Machine-learning estimates, not calculations

Crystal & Method & Remark & Interface separation energy [J m-2] \\
\hline
Fm-3m YB12(111) on Fm-3m Na2Te(111) & estimated r2SCAN+rVV10 & this method failed a lab check: work of separation & 0.49 \\
Pm$\bar{3}$m NdCd(100) deposited on P4/mmm TiAlN$_2$(110) [rock salt (100)] & estimated r2SCAN+rVV10 & - & 1.57 \\